Surrogate-model predictions for materials that may not exist.

ML-r2SCAN meta-GGA gives monoclinic Ca<sub>3</sub>V<sub>3</sub>Ni<sub>2</sub>AgSnC (Pm) a heat of formation with spin-orbit effects included of -0.23 eV per atom.